Estimates from a network trained on simulations for known or invented materials:

ML-r2SCAN+rVV10 with HSE06 band edges gives H at an interstitial site (H_{i}) in Zr(IO3)4 in P42nm, No. 102 (remark: further charges may be stable) a (0/1+) charge transition level above the VBM of 2.86 eV.
ML-r2SCAN+rVV10 with HSE06 band edges predicts that monolayer PtSe2 on Pd(110) (remark: this method failed a lab check) has an electron injection barrier of 1.10 eV.
ML-DFT-r2SCAN gives Cd3Sn2GeP2Se5 in Pbcm, No. 57 a G of 16.2 GPa.
ML-r2SCAN+rVV10 with HSE06 band edges predicts that interstitial Ge (Ge_{i}) in Ni2SnGe7S12 in R3, No. 146 (remark: further charges may be stable) has a (1-/0) charge transition level above the VBM of 1.06 eV.